In place of calculations or measurements, all entries below give a machine-learned model's estimate of what the named method would yield. Some random noise has been added.

The ML-r2SCAN result for the relaxed work of adhesion of Pt(111) in contact with delafossite-type PtCoO2(01-12) across an interface containing S at an areal density of 9.7 nm^-2 (remark: not checked against measurements) is 0.74 J/m².
In ML-HSE06, the pair stabilization energy (energy saved by combining two neutral defects into a neutral complex) associated with As occupying one Si site and Ru substituting for Si in adjacent positions in the SiGe (F-43m) lattice is 1.2 eV.
For a pair of adjacent defects in silicon comprising Y substituting for Si and substitutional Hf on the Si site, ML-HSE06 gives the defect binding energy (pair and separate parts all uncharged, positive means bound) as 2.2 eV.
Within ML-r2SCAN, the solute segregation energy (energy with the dopant at its preferred interface site less that with it in the semiconductor) for the Ni_i defect at the interface of TaGe2 on Si(001) (remark: an idealized interface) comes to about -1.5 eV.
The value we adopt for the ML-HSE06 binding energy of a vacancy left by a missing O atom and one Re atom in place of a host Zn atom side by side in InGaZnO4 (P2/m) (remark: all defects neutral) is 0.1 eV.
In ML-r2SCAN, the bulk-to-interface segregation energy associated with interstitial Na sitting between the PtGe film and the Si(111) surface (remark: an idealized interface) is about -1.97 eV.
The neutral-interstitial binding energy for the defect in Ge made by adding the Zn interstitial to a vacancy with three As on neighbouring lattice sites, according to ML-HSE06, is about 4.1 eV.
Using ML-HSE06, we find that the neutral complex binding energy for a single Au adatom next to the Li adatom in monolayer MoTe2 is 1.99 eV.
Applied to a single Be atom replacing Si at the interface that Si(111) forms with Ag3Sb (remark: an idealized interface), ML-r2SCAN gives the bulk-to-interface segregation energy as -1.32 eV.
